Note: every value here is a machine-learned estimate of the named method's result; none was calculated or measured. Some random noise has been added.

Next is a film of copper(111) on nickel monosilicide (011) with 0.62 ML of phosphorus at the interface (remark: this method has passed no lab check, and failed one on pairs that react), where ML-r2SCAN+rVV10 puts the relaxed work of separation (impurity left on the energetically preferred surface) at 1.9 J m-2.
Checked the ML-DFT-HSE06 binding energy (neutral defects, energy cost of separating the pair) for Au incorporated on the Si sublattice complexed with Fe at an interstitial site in zincblende Si₀.₅Ge₀.₅ (long-range-ordered alloy) and got 1.1 eV.
This section concerns an overlayer of nickel monoaluminide (110) on dititanium nitride (110) with fluorine at 11.1 atoms per nm² at the buried interface (remark: not checked against measurements), whose separation energy per unit area (after relaxation, impurity kept on the side that minimizes the energy) in ML-DFT-r2SCAN is about 0.0 J m-2.
For a system consisting of antimony on a host lattice site at the boundary between silicon(111) and a film of Rh2Si (remark: an idealized interface), the ML-DFT-r2SCAN interface segregation energy (lowest-energy interface site minus semiconductor bulk site) is about -1.0 eV.
Note on a vacancy of O next to interstitial Zn in alpha-quartz GeO2 (P3121): E_bind for neutral pair from neutral constituents (> 0 is attractive) with ML-DFT-HSE06 is about 1.6 eV.
In this work, the work of separation after relaxation for WC-ended ditungsten carbide (110) covered first with 2.5e14 atoms/cm² of boron and then with titanium nitride (001) (remark: not checked against measurements) at the ML-DFT-r2SCAN level is about 1.9 J m-2.
What does ML-r2SCAN+rVV10 give for the relaxed work of adhesion of the interface between tin(100) and aluminum fluoride (11-20) containing 5.8e14 chlorine atoms per square centimetre (remark: this method failed a lab check: a work of adhesion's change between two substrates)? 0.45 J m-2.
The ML-DFT-HSE06 total association energy (energy released when the vacancy and all dopants come together, all species neutral) for a monovacancy with three Si and one In substituted in its first shell in diamond-cubic Ge is 1.67 eV.
Property: segregation energy (energy change on moving the dopant from inside the semiconductor to its most stable interface site); system: one lithium atom in an interstitial position at an interface site in the amorphous B0.9Hf0.1O1.55/silicon(100) stack (remark: an idealized interface; a learned potential made the glass); ML-DFT-r2SCAN value: -1.2 eV.
Density functional theory with ML-r2SCAN+rVV10 puts the relaxed adhesion energy (work per area to split the interface, minimized over which surface keeps the impurity) for antimony(0001) bonded to Zr-ended zirconium diboride (0001) with 4.8e14 boron atoms per square centimetre in between (remark: this method has passed no lab check, and failed one on pairs that react) at 1.9 J m-2.
In the ML-DFT-HSE06 description of C on As's site next to Ru on In's site in CuAu-I ordered InGaAs2 (P-4m2, an ordered alloy), the pairing energy (neutral defects, positive if bound) is 0.3 eV.
The ML-DFT-r2SCAN result for the segregation energy per dopant atom of a single phosphorus atom replacing Si in the interfacial region of erbium/silicon(110) (remark: an idealized interface) is -1.0 eV.
Checked the ML-DFT-r2SCAN relaxed interfacial work of separation for the interface between gold(111) and sodium fluoride (001) containing fluorine impurities at 9.6e14 cm⁻² (remark: not checked against measurements) and got 0.4 J m-2.
Note on a single ruthenium interstitial at the interface of diplatinum silicide (ThH2 type) on SiGe(110) (remark: an idealized interface): interfacial segregation energy with ML-DFT-r2SCAN is about -2.7 eV.
For substitutional Sn paired with substitutional Mg (Sn_Ge–Mg_Ge) in diamond-cubic Ge, the ML-DFT-HSE06 association energy for neutral pair from neutral constituents (> 0 is attractive) is about 0.3 eV.
In ML-DFT-r2SCAN, the minimum segregation energy (interface minus semiconductor interior, at the most favourable site) associated with the pentatitanium trisilicide/germanium(110) heterointerface hosting an interstitial zirconium atom (remark: an idealized interface) is -4.2 eV.
Method: ML-DFT-HSE06; property: binding energy (positive = bound) for neutral defects; structure: Ca on Si's site next to Y on Si's site in diamond cubic Si (Fd-3m); value: 2.29 eV.
